Estimates for ideal, clean interfaces

Pnma Fe3C(010) on P6/mmm CoSn(0001); ML-estimated r2SCAN+rVV10; interfacial work of separation 4.6 J/m2
Pnma NiSi(111) on Pnma ThS2(100); ML-estimated r2SCAN+rVV10 (remark: this method failed a lab check: work of separation); interfacial work of separation 1.3 J/m2
cubic ScSb(100) on monoclinic HgCdO2(11-1); ML-estimated r2SCAN+rVV10 (remark: this method failed a lab check: work of separation); interfacial work of separation 1.7 J/m2
orthorhombic PdSi(101) on W(110) (Im-3m); ML-estimated r2SCAN+rVV10; interfacial work of separation 4.1 J/m2
CuZn(110)/ilmenite-structured ZnTiO3(10−14) interface; ML-estimated r2SCAN+rVV10 (remark: this method failed a lab check: a work of adhesion's change between two substrates); interfacial work of separation 1 J/m2
F-43m BN(100) on P63/mmc Li3P(0001); ML-estimated r2SCAN+rVV10; interfacial work of separation 2.2 J/m2
cubic Rh2P(111) on cubic Ti2C(111); ML-estimated r2SCAN+rVV10; interfacial work of separation 4.6 J/m2
tetragonal CsAuCl3(112) on cubic Cs2SnCl6(110); ML-estimated r2SCAN+rVV10; interfacial work of separation 0.2 J/m2
Fm-3m CaSe(100) on P63/mmc Sc2O2S(0001); ML-estimated r2SCAN+rVV10; interfacial work of separation 0.5 J/m2
orthorhombic LiC(011) on rhombohedral SrCeN2(10-14); ML-estimated r2SCAN+rVV10; interfacial work of separation 1.2 J/m2
hexagonal Nb4AlC3(0001) on cubic Li(100); ML-estimated r2SCAN+rVV10; interfacial work of separation 2 J/m2
P-62m TaN(10-10) on Cmcm YGe(010); ML-estimated r2SCAN+rVV10; interfacial work of separation 3.3 J/m2
Ni(001) on Si-ended La2SiO5(010) (X1 oxyorthosilicate structure); ML-estimated r2SCAN+rVV10 (remark: this method failed a lab check: a work of adhesion's change between two substrates); interfacial work of separation 1.2 J/m2
tetragonal Zr2Ni(101) on tetragonal AgGaS2(110); ML-estimated r2SCAN+rVV10 (remark: this method failed a lab check: work of separation); interfacial work of separation 3.1 J/m2
hexagonal SrPd5(0001) on monoclinic ZrSe3(001); ML-estimated r2SCAN+rVV10 (remark: this method failed a lab check: work of separation); interfacial work of separation 1.6 J/m2
monoclinic Nb2Se(001) on cubic MgAl2O4(110); ML-estimated r2SCAN+rVV10 (remark: this method failed a lab check: work of separation); interfacial work of separation 0.8 J/m2
cubic Pt(111) on trigonal MgBr2(0001); ML-estimated r2SCAN+rVV10 (remark: this method failed a lab check: work of separation); interfacial work of separation 0.4 J/m2
tetragonal Co2B(101) on cubic Al(100); ML-estimated r2SCAN+rVV10; interfacial work of separation 4.2 J/m2
P-6m2 LiPd(10-10) on Cmcm ZrTe5(010); ML-estimated r2SCAN+rVV10; interfacial work of separation 1.4 J/m2
cubic NdHg(111) on rhombohedral La4Ti3O12(01-12); ML-estimated r2SCAN+rVV10 (remark: this method failed a lab check: work of separation); interfacial work of separation 1.8 J/m2
cubic ZrRh3(100) on tetragonal Zr2Ni(211); ML-estimated r2SCAN+rVV10; interfacial work of separation 5.1 J/m2
cubic Pd(100) on rhombohedral Ba3W2O9(01-12); ML-estimated r2SCAN+rVV10 (remark: this method failed a lab check: work of separation); interfacial work of separation 0.8 J/m2
hexagonal Ru(10-11) on rhombohedral ZnSnF6(11-20); ML-estimated r2SCAN+rVV10 (remark: this method failed a lab check: work of separation); interfacial work of separation 1.1 J/m2
tetragonal Ir3Si(101) on rhombohedral MgPdF6(11-20); ML-estimated r2SCAN+rVV10 (remark: this method failed a lab check: work of separation); interfacial work of separation 2.5 J/m2